According to ML-r2SCAN+rVV10, Na$_{2}$PoBr$_{6}$ in Fm$\bar{3}$m, cubic (remark: without LO-TO splitting) has a top zone-centre optical mode of 198 1/cm.

According to ML-r2SCAN+rVV10, C$_{10}$H$_{6}$O$_{2}$N$_{2}$F$_{6}$ in P$\bar{1}$, triclinic has an electron effective mass m* of 5 m0.

According to ML-GGA-PBEsol, HfPdAl in P$\bar{6}$2m, hexagonal has a resistivity ρ at 300 K of 77 micro-ohm cm.

According to ML-r²SCAN, the (1$\bar{2}$0) Th$_{5}$Zr$_{42}$Cu$_{7}$Bi$_{14}$Sb$_{3}$ surface in P$\bar{1}$, triclinic has a surface energy σ of 1.4 J/m^2.

At the ML-r²SCAN level, the (01-11) surface of NaLa2NS2 in P3m1 (from the bulk band edges) shows an ionization potential (IP) of 4.1 eV.

According to ML-r²SCAN, the (010) surface of CaCd2Se3 in Cc has a surface energy σ of 0.4 J/m^2.

At the ML-r²SCAN level, a La$_{3}$Zr/amorphous HfO$_{2}$ stack (remark: a learned potential made the glass) shows an unrelaxed W$_{sep}$ of 3.2 J/m^2.

According to ML-r²SCAN, the (11$\bar{1}$) CuZnV$_{2}$O$_{7}$ surface in C2, monoclinic has an ionization potential (IP) of 7.3 eV.

At the ML-r2SCAN+rVV10 with HSE06 band edges level, rock-salt CdO(100) on tetragonal TeO$_{2}$(100) shows a VBM of CdO relative to TeO$_{2}$ of 0.6 eV.

According to ML-HSE06 + spin-orbit coupling, GaAs/Zn0.5Mg0.5S0.1875Se0.8125 on In0.5Al0.5As0.375P0.625(001) (remark: this method failed a lab check) has a CBM of Zn$_{0.5}$Mg$_{0.5}$S$_{0.1875}$Se$_{0.8125}$ relative to GaAs of 0.4 eV.

According to ML-r2SCAN with HSE06 band edges, the Gd$_{\mathrm{Ni}}$ defect in SrLu$_{2}$NiO$_{5}$ in Pnma, orthorhombic (remark: further charges may be stable; 4f levels left out) has an E(0/−) - E$_{VBM}$ of 3.8 eV.

According to ML-r2SCAN with HSE06 band edges, the Ge(110)–YAu interface (remark: this method failed a lab check) has an n-type Schottky barrier height of 0.5 eV.

According to ML-r2SCAN+rVV10 with HSE06 band edges, 1L PtTe$_{2}$ in contact with Ti$_{2}$CCl$_{2}$ (remark: this method failed a lab check) has an n-type Schottky barrier height of 0.8 eV.

According to ML-r²SCAN, Ta$_{11}$PtSi$_{24}$ in C2, monoclinic has a compression modulus of 194 GPa.

According to ML-r²SCAN, Sc$_{5}$RhZn$_{4}$ in P4/mmm, tetragonal has a compression modulus of 92 GPa.

At the ML-r2SCAN with hybrid band edges level, the 1L WS$_{2}$/amorphous Zr$_{0.5}$Si$_{0.5}$O$_{1.22}$N$_{0.52}$ interface (remark: a learned potential made the glass; this method failed a lab check) shows a conduction band offset (Zr$_{0.5}$Si$_{0.5}$O$_{1.22}$N$_{0.52}$ relative to WS$_{2}$) of 1.3 eV.